Approximate values from a learned model for real and hypothetical materials (not first-principles results)

Compound	Space group	System	Method	Remark	Result
(112) tetragonal YSnOS$_{2}$ surface	P4/nmm	-	ML-r2SCAN+rVV10	-	E$_{surf}$ 0.72 J/m²
tetragonal LaIrGaAl$_{2}$	I4mm	-	ML-r2SCAN	-	plasma frequency ω$_{p}$ 4.55 eV
amorphous Zn59In22Sn19 oxide	-	-	ML-r2SCAN+rVV10	a learned potential made the glass	tensile modulus 106 GPa
crystalline TaPdN$_{2}$ gate on a-Al$_{2}$O$_{3}$	-	-	ML-r2SCAN	a learned potential made the glass	unrelaxed W$_{ad}$ 1.40 J/m²
monoclinic iron(II) fluoride	P2$_{1}$/m	-	ML-r2SCAN+U+rVV10 and HSE06	-	ε$_{s}$ 6.42
cubic Ni$_{7}$Rh	Fm$\bar{3}$m	neutral rhodium vacancy, at the Rh-rich extreme	ML-r2SCAN	-	formation energy E$_{f}$ 1.63 eV
monoclinic NaIr$_{3}$O$_{9}$	Pm	-	ML-r2SCAN	-	estimated bandgap energy 0.00 eV
triclinic RhPt$_{4}$Cu$_{5}$	P$\bar{1}$	-	ML-r2SCAN	-	electron-phonon resistivity at 300 K 13.0 μΩ cm
(010) monoclinic CuSnGaSe$_{3}$ surface	Cm	-	ML-r2SCAN+rVV10	-	E$_{surf}$ 0.45 J/m²
monoclinic calcium cyanamide	P2$_{1}$/c	-	ML-r2SCAN	-	modulus of rigidity 26.3 GPa
PbHf$_{x}$Sn$_{1-x}$O$_{3}$ (x = 0.25)/LaScO$_{3}$, strained to KTaO$_{3}$ (001)	-	-	an ML model of a dielectric-dependent hybrid with spin–orbit coupling	this method failed a lab check	CBO (LaScO$_{3}$ − PbHf$_{0.25}$Sn$_{0.75}$O$_{3}$) 2.43 eV
orthorhombic IrB$_{4}$	Pnnm	migration of the boron vacancy, path: the easiest	ML-r2SCAN on a learned potential's paths	-	diffusion barrier 1.15 eV
Ni2Ac2Sn2O9	P-3c1	(01-12) surface	ML-r2SCAN+U	-	E$_{vac}$ − E$_{VBM}$ 5.16 eV
In$_{x}$Al$_{1-x}$As (x = 0.625)/In$_{0.1875}$Al$_{0.1875}$Ga$_{0.625}$As, strained to GaAs (001)	-	-	ML-HSE06 with spin–orbit coupling	this method failed a lab check	CBO (In$_{0.1875}$Al$_{0.1875}$Ga$_{0.625}$As − In$_{0.625}$Al$_{0.375}$As) 0.06 eV
FeHg2RhO4	R-3m	(10-14) surface	ML-r2SCAN+U	-	E$_{vac}$ − E$_{VBM}$ 5.04 eV
trigonal NaSrLiH$_{4}$	P3m1	-	ML-r2SCAN	-	estimated bandgap energy 3.57 eV